# ML estimates for possibly hypothetical materials

| crystal | functional | remark | unrelaxed work of adhesion [J m⁻²] |
|---|---|---|---|
| crystalline Zr/a-Al₂O₃ interface | ML-r2SCAN | a learned potential made the glass | 4.0 |
| Ca₃W/a-SiO₂ interface | ML-r2SCAN | a learned potential made the glass | 3.1 |
| Re3Tc on amorphous HfO2 | ML-r2SCAN | a learned potential made the glass | 2.7 |
| Bi₃Nb/a-ZrO₂ interface | ML-r2SCAN | a learned potential made the glass | 0.2 |
| Sc₃Co/a-ZrO₂ interface | ML-r2SCAN | a learned potential made the glass | 4.4 |
| crystalline Nb₃MoC₄/a-Al₂O₃ interface | ML-r2SCAN | a learned potential made the glass | 1.1 |
| crystalline Al3Pt on amorphous ZrO2 | ML-r2SCAN | a learned potential made the glass | 2.4 |
| Be₃Bi/a-HfSiO₄ interface | ML-r2SCAN | a learned potential made the glass | 1.0 |
| crystalline NbTaN₂/a-HfO₂ interface, with 2 O/nm² at the interface | ML-r2SCAN | a learned potential made the glass | 4.1 |
| La3Zr on amorphous HfO2 with 7 O/nm² between them | ML-r2SCAN | a learned potential made the glass | 3.4 |
| crystalline Ta₃MoN₄/a-HfO₂ interface | ML-r2SCAN | a learned potential made the glass | 1.3 |
| crystalline Hf₃V/a-HfO₂ interface, with 4.5 O/nm² at the interface | ML-r2SCAN | a learned potential made the glass | 3.5 |
| Re₃Lu/a-HfSiO₄ interface | ML-r2SCAN | a learned potential made the glass | 2.3 |
| Be/a-HfSiO₄ interface | ML-r2SCAN | a learned potential made the glass | 2.1 |
| Mo₃Sc/a-Al₂O₃ interface | ML-r2SCAN | a learned potential made the glass | 3.3 |
| Lu₃Hf/a-HfO₂ interface | ML-r2SCAN | a learned potential made the glass | 4.1 |